Rough figures, taken from calculations and perturbed at random.

Approximate PBE0 | Sc on Mg's site next to a vacancy of O in MgO (Fm-3m) | Eb (energy released on pairing) for Sc_Mg[+] + V_O[0] -> (Sc_Mg–V_O)[+] | about -0.5 eV
Applied to N dissolved in Ni at 650 K, approximate r²SCAN gives the solute segregation energy at the strongest trapping site as -0.88 eV.
The short answer is that the approximate r2SCAN+rVV10 with HSE06 band edges n-type barrier height for Pt(001) on MoO3(100) (molybdite structure) is about 0.29 eV.
Q: What is the approximate HSE06 + SOC band offset VBM(ZnO) − VBM(Mg0.3125Cd0.1875Zn0.5O) for ZnO/Mg0.3125Cd0.1875Zn0.5O on ZnO(0001) (remark: this method failed a lab check: barrier for holes)? A: 0.07 eV.
Evaluating the highest transition state energy for dopant hopping for diffusion of the C_O-V_O complex in tetragonal SrTiO3 (neutral) with approximate HSE gives about 2.60 eV.
Here the (2−/3−) charge transition level above the VBM for a F dopant on an O site paired with an O monovacancy in A-type La2O3 is given by approximate r²SCAN as 4.5 eV.
As for AuSn(0001)/WB2(0001), the work of separation with approximate r2SCAN+rVV10 comes out at 3.3 J/m2.
System: a N dopant on an O site paired with an Y dopant on a Zr site in monoclinic ZrO2; functional: approximate PBE0; (+/2−) charge transition level above the VBM: 2.4 eV.
